ML estimates:

At the ML-DFT (r2SCAN) level, the (011) surface of Sr2BaTeO6 [P-1] shows an ionization potential (IP) of 4.06 eV.
At the ML-r2SCAN with HSE06's shift level, a-Te0.64S0.33Si0.03 (remark: a learned potential made the glass; this method failed a lab check) shows a predicted Tauc gap of 0.61 eV.
At the ML-r2SCAN+rVV10 with HSE06 band edges level, Cr(100) on a Tm2O3(110) substrate (remark: this method failed a lab check; 4f levels left out) shows an n-type SBH of 1.25 eV.
According to ML-r2SCAN+rVV10, Os(0001) deposited on K2NiF4-type Sr2TiO4(001) (remark: this method failed a lab check) has a separation work of 1.00 J m-2.